Machine-learning estimates, not calculations

* polar orthorhombic hafnium dioxide (#29), complex formed by Se substituting for O and C substituting for O: ML-predicted HSE06 binding energy of the complex (positive means attraction) for C_O (q = -2) + Se_O (q = -2) -> (C_O-Se_O) (q = -4) 0.07 eV